ML estimates for known or invented materials (not first-principles results):

ZnSi6H2O4N2·2H2O (space group P-1) / ML-r2SCAN and r2SCAN+rVV10 / high-frequency relative permittivity 2.7
rhombohedral ReCu₂Cl₆ (space group No. 148) / ML-r²SCAN / high-frequency relative permittivity 5.4
monoclinic TiBe₂O₄ (space group No. 15) / ML-r²SCAN / high-frequency relative permittivity 4.5
TeS2O8 (space group P1) / ML-r²SCAN / optical dielectric constant calculated with r2SCAN 3.3
triclinic Al₁₅Mg₂₄SbN₃₂ (space group No. 1) / ML-r²SCAN / optical dielectric constant calculated with r2SCAN 4.7
monoclinic TcW₈Sn₇O₃₂ (space group No. 5) / ML-r²SCAN / optical dielectric constant calculated with r2SCAN 6.0
orthorhombic B₂InSbO₇ (space group No. 74) / ML-r²SCAN / high-frequency relative permittivity 3.5
orthorhombic PdMoFeGaO₈ (space group No. 31) / ML-r²SCAN / high-frequency relative permittivity 8
Cu2Ti3O8 (space group C2/m) / ML-HSE06 / high-frequency relative permittivity 4.9
triclinic Cu₃VNa₉Cs₂Se₉ (space group No. 1) / ML-r²SCAN / optical dielectric constant calculated with r2SCAN 4.7
C9H12O3S (space group P21) / ML-r²SCAN / optical dielectric constant calculated with r2SCAN 2.6
NdNb3InBP6O27 (space group P-42m) / ML-r²SCAN / high-frequency relative permittivity 3.2
tetragonal BeCsAs (space group No. 129) / ML-r²SCAN / optical dielectric constant calculated with r2SCAN 6.4
triclinic C₂₂H₂₄N₂NiO₈ (space group No. 2) / ML-HSE06 / high-frequency relative permittivity 2.9
monoclinic BaCo₃P₄O₁₄ (space group No. 3) / ML-r2SCAN+U and HSE06 / high-frequency relative permittivity 2.9
triclinic GaCsSiO₄ (space group No. 2) / ML-r²SCAN / high-frequency relative permittivity 2.6
rhombohedral MoBa₃O₆ (space group No. 146) / ML-r²SCAN / high-frequency relative permittivity 4.3
monoclinic Bi₆Ba₄Se₁₃ (space group No. 11) / ML-r2SCAN and r2SCAN+rVV10 / high-frequency relative permittivity 11
monoclinic MoRa₂F₈ (space group No. 12) / ML-HSE06 / high-frequency relative permittivity 2.3
triclinic BaCON₂H₄Cl₂ (space group No. 2) / ML-r2SCAN and r2SCAN+rVV10 / high-frequency relative permittivity 2.7
monoclinic ZnMg₄As₂I₄ (space group No. 4) / ML-r²SCAN / high-frequency relative permittivity 4.5
orthorhombic SbInS₃ (space group No. 19) / ML-r2SCAN and r2SCAN+rVV10 / high-frequency relative permittivity 8.0
cubic Ga₄ZnBaS₈ (space group No. 227) / ML-r²SCAN / high-frequency relative permittivity 6.8
monoclinic AlSrH₅ (space group No. 14) / ML-r²SCAN / high-frequency relative permittivity 4.1